Rough figures, taken from calculations and perturbed at random

When a Fe–N defect pair (Fe$_\text{Ga}$–N$_\text{i}$) in wurtzite gallium nitride in P6$_{3}$mc is calculated with approximate hybrid DFT (HSE06), the transition level ε(0/1-) measured down from the CBM is 0.5 eV.

When a N–Sr defect pair (N$_\text{O}$–Sr$_\text{Hf}$) in ordered Hf$_{0.5}$Zr$_{0.5}$O$_{2}$ in Pc (chemically ordered alloy) is calculated with approximate hybrid DFT (HSE06), the association energy (neutral defects, energy cost of separating the pair) is 2.34 eV.

We ran approximate hybrid DFT (HSE06) on Si on Hf's site next to Zr on Hf's site in monoclinic HfO2 in P21/c (remark: some electrons of Si_Hf–Zr_Hf(-2) may be the host's own) and found that its transition level ε(1-/2-) measured from the VBM is 4.73 eV.

When diffusion of interstitial H in AlN (aluminum nitride) in P6$_{3}$mc (wurtzite, singly positive) is calculated with approximate DFT (r2SCAN), the migration barrier in the (0 0 1) plane is 1.03 eV.

We ran approximate DFT (r2SCAN) on P migration by the vacancy mechanism in SiC in F-43m (3C, on Si's site, paired with a vacancy of Si, charge +1) (remark: In r2SCAN the search met a form with two or more host atoms on other elements' sites, 3.4 eV under the path's top; The program warned of excitonic_instability at the lowest form or on the highest hop, so an electronic state may not be the lowest; At the highest saddle the closed shell isn't the lowest electronic state; If the spin changes on the way, to 2 unpaired electrons, the barrier in r2SCAN could be as low as 5.68 eV; If the spin changes on the way, to 2 unpaired electrons, the barrier in HSE06 could be as low as 6.40 eV) and found that its three-dimensional migration energy is 6.22 eV.

When an As–N defect pair (As$_\text{Si}$–N$_\text{O}$) in α-quartz silica in P3$_{2}$21 is calculated with approximate hybrid DFT (HSE06), the association energy (As$_\text{Si}^{1+}$ + N$_\text{O}^{1-}$ → (As$_\text{Si}$–N$_\text{O}$)$^{0}$, energy cost of separating the pair) is 2.76 eV.